Estimates for ideal, clean interfaces

According to ML-estimated r²SCAN+rVV10, cubic VRh3(100) grown on tetragonal Li2CN2(101) (remark: this method failed a lab check: work of separation) has an ideal work of separation (W_sep) of 0.78 J m-2.

According to ML-estimated r²SCAN+rVV10, Pm-3m Ba3SnO(100) on Pm-3m LaSn3(100) has an ideal work of separation (W_sep) of 1.42 J m-2.